{"formula": "Sr5As2O2", "sg": "P63mc", "xc": "ML-r²SCAN, of the electrons alone, at long wavelengths", "birefringence": 0.091}
{"formula": "Ca2SnF8", "sg": "C2/m", "xc": "ML-r²SCAN", "birefringence": 0.032}
{"formula": "Ni4PbW2O12", "sg": "R-3", "xc": "ML-r²SCAN, of the electrons alone, at long wavelengths", "birefringence": 0.061}
{"formula": "Sr4Y3ScNb4Zn4O24", "sg": "R3c", "xc": "ML-HSE", "birefringence": 0.032}
{"formula": "BaYMnO4", "sg": "Pccn", "xc": "ML-HSE", "birefringence": 0.086}
{"formula": "Gd3(BO3)Se3", "sg": "P-1", "xc": "ML-r²SCAN and PBEsol", "birefringence": 0.134}
{"formula": "GeS2", "sg": "Fdd2", "xc": "ML-r²SCAN, of the electrons alone, at long wavelengths", "birefringence": 0.156}
{"formula": "Rb2ZnZr2F14", "sg": "C2/m", "xc": "ML-HSE", "birefringence": 0.243}
{"formula": "SrNbF7", "sg": "P21/m", "xc": "ML-HSE", "birefringence": 0.022}
{"formula": "MgBi2O4", "sg": "P21", "xc": "ML-r²SCAN", "birefringence": 0.131}
{"formula": "CaLaNSe", "sg": "Cc", "xc": "ML-r²SCAN", "birefringence": 0.094}
{"formula": "BaOs2O8", "sg": "C2/m", "xc": "ML-HSE", "birefringence": 0.109}
{"formula": "Sr2Ta2O7", "sg": "Imma", "xc": "ML-HSE", "birefringence": 0.029}
{"formula": "AgTh2N3", "sg": "Cmme", "xc": "ML-HSE", "birefringence": 0.139}
{"formula": "SrYO(BO3)", "sg": "Amm2", "xc": "ML-HSE", "birefringence": 0.040}
{"formula": "La4O3Se4", "sg": "C2/m", "xc": "ML-r²SCAN and r²SCAN+rVV10", "birefringence": 0.633}
{"formula": "InSc3N4", "sg": "Cm", "xc": "ML-HSE", "birefringence": 0.091}
{"formula": "Na4Cr3W3C10O40", "sg": "Cc", "xc": "ML-r²SCANh, of the electrons alone, at long wavelengths", "birefringence": 0.115}
{"formula": "SrMg5S6", "sg": "C2/m", "xc": "ML-r²SCAN", "birefringence": 0.004}
{"formula": "Si2O3S", "sg": "P21", "xc": "ML-HSE", "birefringence": 0.052}
{"formula": "Sc2S3", "sg": "C2/m", "xc": "ML-r²SCAN and r²SCAN+rVV10", "birefringence": 0.118}
{"formula": "Zn2Ni2GePd2O10", "sg": "Imma", "xc": "ML-r²SCAN and HSE06", "birefringence": 0.264}
{"formula": "Cs2HPO3", "sg": "Fmm2", "xc": "ML-r²SCAN", "birefringence": 0.015}
{"formula": "Sr4Al6O12Te", "sg": "I-43m", "xc": "ML-r²SCAN", "birefringence": 0.000}
{"formula": "LiGaSiSe4", "sg": "I-4", "xc": "ML-r²SCAN and r²SCAN+rVV10", "birefringence": 0.032}
{"formula": "Nd3ReO7", "sg": "C2221", "xc": "ML-r²SCAN and HSE06", "birefringence": 0.051}
{"formula": "ZrTi8Si15O48", "sg": "P1", "xc": "ML-r²SCAN", "birefringence": 0.078}
{"formula": "Ag3SF", "sg": "R3", "xc": "ML-r²SCAN", "birefringence": 0.039}
{"formula": "SrPdPt2O6", "sg": "Cmmm", "xc": "ML-r²SCAN and HSE06", "birefringence": 0.181}
{"formula": "SrTa2CrFe3O11", "sg": "Cc", "xc": "ML-HSE", "birefringence": 0.052}
{"formula": "Sr3MgTiGa8O18", "sg": "P321", "xc": "ML-HSE", "birefringence": 0.034}
{"formula": "Mg4ZnNiW2O12", "sg": "R3", "xc": "ML-B3LYP, of the electrons alone, at long wavelengths", "birefringence": 0.042}